tetragonal Li₂Zn₅As₄(001) surface [#111] by ML-r²SCAN+rVV10 → E_surf 0.6 J/m²